# Learned estimates of DFT results for possibly hypothetical materials (not first-principles results)

1. Hf5Ge3 on ZnO(0001): ML-DFT (r2SCAN) specific interfacial energy -3.02 J/m²